# Values estimated by a neural network (not first-principles results)

We ran ML-r2SCAN+rVV10 on SrCa₂SbP (P4mm, no. 99) and found that its elastic stiffness C33 is 54 GPa. When Sr₆MgTi₄SnC₂O₂₀ (P1̄, no. 2) (at T = 300 K) is calculated with ML-DFT-r2SCAN, the percentage of κ_lat carried by phonon coherences is 32.